triclinic Rh3Zr2Tb (P1), (010) surface plane / an ML model of the study of adsorption in HSE06 (starting from r2SCAN's structures) / HSE06 adsorption energy of H: -0.85 eV
Ga2SiN3 (P21/c), (100) surface / an ML model of the study of adsorption in HSE06 (starting from r2SCAN+rVV10's structures) / CO adsorption energy (HSE06): -0.26 eV
LiV3 (Pm-3m), (111) surface / an ML model of the study of adsorption in HSE06+D4 (starting from r2SCAN's structures) / HSE06-D4 adsorption energy of CO: -3.23 eV
tetragonal CaBa4O5 (I4/m), (110) surface plane / ML-DFT (r2SCAN) / energy of adsorption of NH3 (r²SCAN meta-GGA): -0.69 eV
Na2PbP2O7 (P-1), (10-1) surface / ML-DFT (r2SCAN) / meta-GGA (r2SCAN) adsorption energy for *H: 1.41 eV
orthorhombic In5AgRh6 (Cmmm), (010) surface plane / ML-RPBE / E_ads(H) from RPBE: -0.32 eV
Pr6Sc4GeSb2Te6 (P4/mmm), (110) surface / ML-DFT (r2SCAN) / meta-GGA (r2SCAN) adsorption energy for *H: -0.41 eV
monoclinic Ag3Cu2ScSe4 (Cm), (010) surface plane / an ML model of the study of adsorption in HSE06+D4 (starting from r2SCAN's structures) / E_ads(H) from HSE06+D4: 0.80 eV
tetragonal Ni12Cr21Ge2 (I-4), (211) surface plane / ML-RPBE / E_ads(H) from RPBE: -0.68 eV
monoclinic Ag2In2Zn3Mg4BaB (C2/c), (001) surface plane / ML-RPBE / E_ads(H) from RPBE: -0.09 eV
tetragonal V2NbTiTaC3 (I-4m2), (100) surface plane / ML-RPBE / E_ads(C) from RPBE: 0.36 eV
Pt2In3 (P-3m1), (20-21) surface / ML-RPBE / E_ads(H) from RPBE: 0.09 eV
tetragonal AlAu2 (I4/mmm), (110) surface plane / ML-RPBE / E_ads(O) from RPBE: 0.18 eV
hexagonal Mn6TiGe6 (P6/mmm), (0001) surface plane / ML-RPBE / E_ads(H) from RPBE: -0.59 eV
monoclinic TaHfSc2N4 (P2/m), (001) surface plane / an ML model of the study of adsorption in HSE06 (starting from r2SCAN's structures) / HSE06 adsorption energy of N: 0.02 eV
monoclinic Nb5TaC4 (C2/m), (001) surface plane / ML-RPBE / E_ads(H) from RPBE: -1.05 eV
orthorhombic InMg2AgS4 (Cmmm), (010) surface plane / an ML model of the study of adsorption in HSE06+D4 (starting from r2SCAN's structures) / E_ads(O) from HSE06+D4: 2.08 eV
monoclinic V3Sc2Ge4 (P21/c), (311) surface plane / ML-RPBE / E_ads(O) from RPBE: -2.22 eV
orthorhombic Pt2CoSr2 (Immm), (100) surface plane / ML-DFT (r2SCAN) / meta-GGA (r2SCAN) adsorption energy for *H: -0.67 eV
Zr4RhBi2 (I4/mcm), (111) surface / ML-DFT (r2SCAN) / meta-GGA (r2SCAN) adsorption energy for *H: -1.12 eV
orthorhombic FeY2N4 (Ibam), (100) surface plane / ML-RPBE / E_ads(O) from RPBE: -0.05 eV
triclinic CoBa4Te3O12 (P-1), (001) surface plane / ML-RPBE / RPBE adsorption energy of OOH: 3.81 eV
hexagonal Ga6Zr4Hf5 (P6/mmm), (30-31) surface plane / ML-RPBE / E_ads(H) from RPBE: -1.16 eV
tetragonal RhPt6Mo3Zn3La3 (P-4m2), (112) surface plane / ML-RPBE / E_ads(N) from RPBE: -1.06 eV